| compound | space group | theory | 650 nm reflectance [%] |
|---|---|---|---|
| CrNi6Rh2 | C2/m | ML-DFT (r2SCAN) | 70.9 |
| tetragonal Mg₂₄Zr₃₆Al₁₅Ga₅ | P4/mmm, tetragonal | ML-DFT (r2SCAN) | 57.4 |
| hexagonal Ti₄ZnGeC₂ | P6̄m2, hexagonal | ML-DFT (r2SCAN) | 49.6 |
| K16La12Pu3PaS32 | P4/nmm | ML-r²SCAN+rVV10 | 14.1 |
| orthorhombic MnAlCo₉PtAu₁₀ | Pmmm, orthorhombic | ML-DFT (r2SCAN) | 62.6 |
| tetragonal Y₂Zn₂Bi₃ | P4₂/nmc, tetragonal | ML-DFT (r2SCAN) | 54.6 |
| tetragonal NbMn₂Ni₉ | P4/mmm, tetragonal | ML-DFT (r2SCAN) | 61.5 |
| tetragonal Ca₂Pd₄Ti₃Ge | P4̄m2, tetragonal | ML-DFT (r2SCAN) | 53.8 |
| CaMg11Sc3Al3Cu | Pm | ML-DFT (r2SCAN) | 66.4 |
| monoclinic Y₆Sb₃Cl₅ | C2/m, monoclinic | ML-DFT (r2SCAN) | 20.1 |
| orthorhombic La₂Pt₂Co | Immm, orthorhombic | ML-DFT (r2SCAN) | 54.7 |
| ZrSr3Pt12 | P4/mmm | ML-DFT (r2SCAN) | 58.1 |